crystal, symmetry, system, theory, remark, result
single-layer h-BN/Fe(110) interface, -, -, ML-r2SCAN+rVV10, -, unrelaxed work of adhesion 1.15 J m⁻²
non-crystalline hafnium silicon oxynitride (Hf0.69Si0.31O1.854N0.098), -, -, ML-r2SCAN+rVV10, a learned potential made the glass, formation energy per atom -3.35 eV/atom
Rb3NaAg2Br10, "P1, triclinic", -, ML-r2SCAN, -, effective mass of holes 2.52 m₀
Gd3ZnB, Pm-3m, "neutral Zn vacancy, Zn-rich", ML-r2SCAN, -, defect formation energy 1.40 eV
SrAu2Sn2, "P4/nmm, tetragonal", "Va(Au)[0], gold chemical potential at its upper limit", ML-r2SCAN, -, defect formation energy 0.76 eV
C14H11GdN2O11, "P-1, triclinic", -, ML-r2SCAN+rVV10, -, K0 28.3 GPa
Zr2Cd4In4Si2SbAs11, "P-3, trigonal", "pair of Zr_Si and Si_Zr antisite defects, charge: 0", ML-r2SCAN+rVV10, -, total energy change on exchanging the positions of two nearby atoms 2.17 eV
non-crystalline silicon titanium oxynitride (Si0.77Ti0.23O1.128N0.581), -, -, ML-r2SCAN, a learned potential made the glass, predicted bandgap with tail states 1.95 eV